Rough figures, taken from calculations and perturbed at random.

Entry for a pair made of substitutional Si on the Al site and substitutional Si on the Al site in wurtzite AlN (P6_3mc) (remark: at or just beyond a band edge in HSE06): approximate DFT-r2SCAN transition level (−2/0) above E_v = about 5.00 eV.
As for a pair made of substitutional As on the Si site and an O interstitial in alpha-quartz SiO2, the acceptor level (−1/0) above E_v with approximate PBE0 comes out at about 3.22 eV.
For interstitial H in monoclinic HfO2 (P21/c), the transition level (−1/+1) above E_v at the approximate PBE0 level of theory is about 4.25 eV.
Result for a pair made of substitutional Ti on the Hf site and substitutional Y on the Hf site in HfO2 (Pca2_1), approximate DFT-r2SCAN level, double acceptor level (−2/−1) above E_v: 4.41 eV.
Evaluating the triple donor level (+2/+3) above E_v for a pair made of substitutional N on the O site and substitutional Zr on the In site in bixbyite In2O3 (remark: N_O–Zr_In(+3) has rearranged away from the named sites) with approximate DFT-r2SCAN gives about -0.2 eV.
For a pair made of substitutional Y on the Hf site and substitutional Y on the Hf site in ordered Hf0.5Zr0.5O2 (Pc, atomically ordered alloy), the approximate DFT-HSE06 transition level (−2/0) above E_v is about 0.94 eV.
